1. PbTiO$_{3}$(100) (P4mm) with a Hf(0001) (P6$_{3}$/mmc) overlayer, lattice match 2: ML-r²SCAN+rVV10 (remark: this method failed a lab check) work of separation W$_{sep}$ 3.10 J/m²
2. YB$_{2}$–Ge(100) interface: ML-r2SCAN γ$_{int}$ 0.59 J/m²
3. Ba$_{8}$Cu$_{6}$Ag$_{4}$P$_{3}$O$_{14}$ [P1]: ML-r²SCAN+rVV10 estimated band gap 0.00 eV
4. Pb(111) on top of YAlO$_{3}$(010): ML-r²SCAN+rVV10 with HSE06 band edges φ$_{Bn}$ 3.70 eV
5. HfFe$_{2}$Sn$_{6}$ [C222]: ML-r2SCAN estimated band gap 0.00 eV
6. P [Cmce], dilute Ga solute: ML-r²SCAN+rVV10 ΔH$_{sol}$ (elemental solute reference) 0.54 eV
7. crystalline WNi on amorphous ZrO2: ML-r2SCAN (remark: a learned potential made the glass; this method failed a lab check) effective gate work function φ$_{m}$,eff 4.09 eV
8. amorphous Si70Zn30 oxide: ML-r2SCAN (remark: a learned potential made the glass) dielectric constant κ (static) 5.56
9. KNaPbO3 [C2/c]: ML-r2SCAN hole effective mass m$_{p}$* 4.8 m0
10. Pt4Cu3Al [I4/mmm], (114) surface: ML-RPBE E$_{ad}$ of H using RPBE -0.39 eV
11. Bi$_{2}$Te$_{2}$Se(0001) (R-3m) with a SrF$_{2}$(111) (Fm-3m) overlayer: ML-r²SCAN+rVV10 (remark: this method failed a lab check) work of separation W$_{sep}$ 0.23 J/m²
12. ZrAg–AlGaN$_{2}$(10-10) interface: ML-r²SCAN with HSE06 band edges (remark: this method failed a lab check) φ$_{Bn}$ 1.38 eV